Read every value below as a machine-learned estimate of what the stated method would give, not as a calculation or measurement. Some random noise has been added.

The ML-HSE06 result for the defect binding energy (pair and separate parts all uncharged, positive means bound) of an extra Cr atom between lattice sites and the Nb_Si substitutional defect on neighbouring sites in SiGe is 1.39 eV.
Method: ML-HSE06; property: pair binding energy (neutral charge states, negative if unbound); structure: SiGe, ordered as zinc blende (the real alloy is random) containing Nb at a site normally held by Ge and the Cu_i defect as nearest neighbours; value: 0.7 eV.
We report the ML-HSE06 pairing energy (isolated neutral defects minus neutral pair, positive if bound) for an extra W atom between lattice sites directly beside one C atom in place of a host Ge atom in Ge (Fd-3m) as 1.61 eV.
At the ML-HSE06 level, the defect-pair binding energy for substitutional Na with substitutional P as its nearest neighbour in germanium (remark: all defects neutral) is about 1.7 eV.
For the complex formed when an interstitial vanadium atom joins a monovacancy with two Sn substituted in its first shell in silicon, the interstitial detachment energy (cost of moving the added interstitial far from the cluster, all species neutral) at the ML-HSE06 level of theory is 2.18 eV.
The ML-HSE06 prediction for the sequential binding energy (energy with which the preformed neutral cluster holds one further neutral interstitial) of one Pd atom in an interstitial position added to a vacancy decorated with three P on adjacent substitutional sites in germanium is 3.3 eV.
Modelling the Pt-on-Si substitution as a nearest neighbour of a substitutional Cd atom in silicon with ML-HSE06, one finds that the association energy (energy released on pairing, with all species neutral) is about 0.7 eV.
Result for a single F interstitial trapped by a vacant site bordered by two Be in substitutional positions in Si (remark: all defects neutral), ML-HSE06 level, stepwise interstitial binding energy: about 3.1 eV.
ML-HSE06 | a single Sn3V defect in germanium after capturing an interstitial S atom | sequential binding energy (energy with which the preformed neutral cluster holds one further neutral interstitial) | 2.9 eV
The interstitial detachment energy (cost of moving the added interstitial far from the cluster, all species neutral) that ML-HSE06 assigns to the complex formed when Cr at an interstitial site joins the Sn3V cluster in Si (Fd-3m) is 1.94 eV.
Turning to a defect pair in SiGe, ordered as zinc blende (the real alloy is random) with an interstitial C atom next to interstitial Pd, the ML-HSE06 association energy (energy released on pairing, with all species neutral) amounts to 1.30 eV.
Within the ML-HSE06 approximation, the attachment energy (one extra neutral interstitial joining a neutral cluster, positive if bound) for the C interstitial added to the B3V cluster in Si takes the value about 3.64 eV.
In this work, the defect-pair binding energy (all species neutral, positive for attraction) for the first-neighbour pair formed by substitutional Bi and the Nb_i defect in silicon at the ML-HSE06 level is 0.2 eV.
Method: ML-HSE06; property: pair dissociation energy (energy needed to split the neutral pair into isolated neutral defects); structure: Br on the Si sublattice directly beside the Zr-on-Si substitution in SiGe (F-43m); value: about 0.9 eV.
